Surrogate-model predictions for known or invented materials:

With ML-r²SCAN with hybrid band edges, we obtain for the Y0.9Sm0.1O1.5/GaAs heterojunction (remark: a learned potential made the glass; this method failed a lab check; 4f levels left out) a band offset CBM(Y0.9Sm0.1O1.5) − CBM(GaAs) of 1.69 eV.

With ML-r²SCAN with hybrid band edges, we obtain for the Si0.8Tm0.2O1.9/GaN heterojunction (remark: a learned potential made the glass; this method failed a lab check; 4f levels left out) a band offset CBM(Si0.8Tm0.2O1.9) − CBM(GaN) of 3.56 eV.